At the ML-DFT-r2SCAN level, ordered Mg0.5Hg0.5As4 [P21] shows an electronic permittivity by r2SCAN of 13.3.
At the ML-DFT-HSE06 level, Pr3NdGa8Te18 [P1] shows an electronic permittivity of 9.2.
At the ML-DFT-HSE06 level, NbVO4 [C2] shows an electronic permittivity of 5.53.
According to ML-DFT-r2SCAN, Al2HgO4 [P-3] has an electronic permittivity of 3.37.
At the ML-DFT-r2SCAN level, Ga3AsS3 [Pmm2] shows an electronic permittivity of 6.54.
At the ML-DFT-HSE06 level, AgTlC4N4 [P-43m] shows an electronic permittivity of 2.52.
At the ML-DFT-HSE06 level, YSb3Te6 [R3m] shows an electronic permittivity of 21.9.
According to ML-r²SCAN and r²SCAN+rVV10, CdFr4Sb2Cl12 [R-3m] has an electronic permittivity of 3.44.
According to ML-DFT-HSE06, AgHoTe2 [I41md] has an electronic permittivity of 9.4.
At the ML-DFT-r2SCAN level, Os3As2S4 [P21/c] shows an electronic permittivity by r2SCAN of 16.1.
According to ML-DFT-r2SCAN, gadolinium tantalate [C2/c] has an electronic permittivity by r2SCAN of 4.42.
At the ML-DFT-r2SCAN level, Ga2InScS6 [I4/mmm] shows an electronic permittivity by r2SCAN of 6.20.
According to ML-DFT-HSE06, ZnLu2BaO5 [I4/mcm] has an electronic permittivity of 4.03.
According to ML-r²SCAN+U and HSE06, Cu3Fe3MnSc6O20 [Amm2] has an electronic permittivity of 5.26.
According to ML-DFT-r2SCAN, beryllium titanate [R-3] has an electronic permittivity of 5.01.
At the ML-DFT-HSE06 level, Co4Cs7F15 [P21/c] shows an electronic permittivity of 2.28.
At the ML-DFT-r2SCAN level, Cu2LuO4 [I41/a] shows an electronic permittivity by r2SCAN of 7.72.
According to ML-DFT-r2SCAN, MgHgS2 [P3m1] has an electronic permittivity of 5.80.
According to ML-HSEsol, germanium diphosphide [Pnma] has an electronic permittivity of 9.6.
At the ML-DFT-HSE06 level, CoNa6O4 [P-1] shows an electronic permittivity of 2.86.
At the ML-r²SCAN and r²SCAN+rVV10 level, calcium bromide [Pnma] shows an electronic permittivity of 3.19.
At the ML-DFT-r2SCAN level, Cd3Cs2Te4 [Ibam] shows an electronic permittivity of 5.56.
According to ML-DFT-r2SCAN, In5As3Se3 [Pmm2] has an electronic permittivity by r2SCAN of 9.1.
According to ML-DFT-r2SCAN, Be4HgI10 [C2/m] has an electronic permittivity by r2SCAN of 3.64.